Properties predicted by machine learning for known or invented materials

Ni(V) alloy at 550 K by ML-r²SCAN → intergranular segregation free energy -0.19 eV
Si6H8CoO4 (No. 15), V_Si^{0}, Si-rich regime by ML-r²SCAN+rVV10 → ΔEf 1.02 eV
ZrSi3(112) slab (No. 63) by ML-r²SCAN → WF 4.30 eV
Ba3RuHf3 (No. 62) by ML-r²SCAN → predicted bandgap energy 0.00 eV
bilayer Ta2Te by ML-r²SCAN+rVV10 (remark: this method failed a lab check) → work of adhesion (Wad) 0.524 J m-2
Cu7TiV8O32 (P1), (110) surface, from the bulk band edges by ML-r²SCAN+U → ionization energy 7.55 eV
amorphous 73.4ZrO2·20.3Bi2O3·6.3Nb2O5 by ML-r²SCAN (remark: a learned potential made the glass) → static relative permittivity 25.5
HfAs2O7 (P3221) by ML-r²SCAN → hole effective mass 8.2 m0
MgY2Te4 (Cmce) by ML-HSE06+D3 → predicted bandgap energy 1.12 eV
amorphous Ge24Si28Te25S23 by ML-r²SCAN+rVV10 (remark: a learned potential made the glass) → modulus of elasticity 31.0 GPa
Sr3Hf2Si3SnO15 (No. 2) by ML-r²SCAN+rVV10 → hole effective mass 5.8 m0
Mg3Zr2TiO9 (No. 217) by ML-HSE06 → predicted bandgap energy 5.14 eV